Mg$_{24}$CdZn$_{7}$S$_{32}$ (P-43m, cubic), neutral S vacancy defect, S-rich chemical potentials | ML-r2SCAN+rVV10 | formation energy 4.10 eV